A fitted model's guesses for possibly hypothetical materials (not calculations)

| Formula | Space group | Functional | Predicted band gap [eV] |
|---|---|---|---|
| MgCdSb2 | P212121 | ML-r2SCAN meta-GGA | 0.71 |
| Y3PH | C2/m, No. 12 | ML-r2SCAN meta-GGA | 0.00 |
| Sr3In4Al2 | P21 | ML-r2SCAN meta-GGA | 0.00 |
| Hf7Ir35S12 | Immm | ML-r2SCAN meta-GGA | 0.00 |